Read every value below as a machine-learned estimate of what the stated method would give, not as a calculation or measurement. Some random noise has been added.

Using ML-predicted r2SCAN+rVV10, we find that the interfacial work of separation for a film of Rh(111) on LiNbO3(11-20) (lithium niobate structure) with 3.3 atoms of S per square nanometre at the interface (remark: this method failed a lab check: a work of adhesion's change between two substrates) is 0.41 J/m2.
Entry for the TiN(001)-on-pseudobrookite-type Ta3N5(110) interface carrying 0.12 ML of C (remark: not checked against measurements): ML-predicted r2SCAN relaxed adhesion energy (work per area to split the interface, minimized over which surface keeps the impurity) = 0.87 J/m².
With ML-predicted HSE06, the binding energy (energy released when two neutral defects form a neutral pair) for Pd occupying one Al site and the Fe_i defect in adjacent positions in the AlN (P63mc) lattice is 2.54 eV.
In the ML-predicted r2SCAN description of interstitial Nb where amorphous AlLaO3 meets Ge(001) (remark: an idealized interface; a learned potential made the glass), the segregation energy (energy change on moving the dopant from inside the semiconductor to its most stable interface site) is -2.1 eV.
The ML-predicted HSE06 number for the pairing energy (isolated neutral defects minus neutral pair, positive if bound) of a defect pair in SiGe (F-43m) with a single Mn interstitial next to a single Na interstitial is 1.0 eV.
For reference, the ML-predicted r2SCAN+rVV10 work of separation (relaxed separated slabs minus the joined interface, per unit area, with the impurity on its preferred side) for Mg-ended aluminium diboride-type MgB2(0001) covered first with an amount of N equivalent to 1/3 ML and then with AgMg(110) (remark: this method has passed no lab check, and failed one on pairs that react) is about 2.7 J/m².
Evaluating the relaxed separation work for ε-TaN-type TaN(10-11) covered first with 1.4e15 atoms/cm² of Cr and then with Sn(100) (remark: not checked against measurements) with ML-predicted r2SCAN gives 3.0 J/m².
Checked the ML-predicted HSE06 neutral-pair binding energy for the 1NN complex of Sb at a site normally held by Si with a vacant C site in 4H-SiC and got 2.7 eV.
Turning to a defect pair in MgO (Fm-3m) with substitutional Cu on the Mg site next to a single Hf interstitial, the ML-predicted HSE06 defect binding energy (pair and separate parts all uncharged, positive means bound) amounts to 8.9 eV.
Method: ML-predicted HSE06; property: trapping energy (energy released when the neutral cluster binds one more neutral interstitial); structure: an interstitial Mn atom held at the Ga2V complex in Si; value: 2.3 eV.
[ML-predicted HSE06] The pairwise binding energy for substitutional Nb on the Si site and an extra Ag atom between lattice sites side by side in Si (remark: all defects neutral) is 2.61 eV.
Applied to a substitutional Sb atom where TaCr2 meets Si(111) (remark: an idealized interface), ML-predicted r2SCAN gives the interface segregation energy (referenced to the dopant inside the semiconductor, negative if the best interface site attracts it) as -0.5 eV.
For the Co(0001)/WSi2(001) (molybdenum disilicide structure) interface with Cr at 0.42 monolayer coverage (remark: this method has passed no lab check, and failed one on pairs that react), the relaxed separation work (lower of the values for leaving the impurity on the film or on the substrate) expected from ML-predicted r2SCAN+rVV10 is about 4.4 J/m².
Next is an interstitial W atom at the interface that Si(001) forms with amorphous Hf0.6Mg0.4O1.6 (remark: an idealized interface; a learned potential made the glass), where ML-predicted r2SCAN puts the dopant segregation energy at -0.1 eV.
Using ML-predicted r2SCAN, we find that the best-site segregation energy (interface minus semiconductor interior) for interstitial S sitting between the IrSi film and the SiGe(110) surface (remark: an idealized interface) is about -2.7 eV.
The interfacial dopant segregation energy that ML-predicted r2SCAN assigns to the Pd_i defect at the boundary between Si(001) and a film of WSi2 (MoSi2 type) (remark: an idealized interface) is -1.97 eV.
In this work, the segregation energy (energy change on moving the dopant from inside the semiconductor to its most stable interface site) for Se on the Ge sublattice at an interface site in the YSb/Ge(001) stack (remark: an idealized interface) at the ML-predicted r2SCAN level is -2.9 eV.
ML-predicted HSE06 predicts the interstitial trapping energy for the Sc_i defect bound to the dopant-decorated vacancy SeV in silicon (remark: all defects neutral) to be 3.06 eV.
